Rough figures, taken from calculations and perturbed at random

When the Sn-F pair (Sn_Hf–F_i) in monoclinic HfO2 is calculated with approximate HSE06 hybrid DFT (remark: Sn_Hf–F_i can rearrange into a lower defect; the host may rearrange around F_i(0); F_i can rearrange into a lower defect), the binding energy Eb (neutral defects, energy cost of separating the pair) is 0.28 eV.
When the Ge-N pair (Ge_La–N_O) in hexagonal La2O3 (P-3m1) is calculated with approximate HSE06 hybrid DFT (remark: Ge_La–N_O(+8) may not be converged; Ge_La–N_O(+6) may not be converged), the trap level Et − Ev (+8/+6) is 0.45 eV.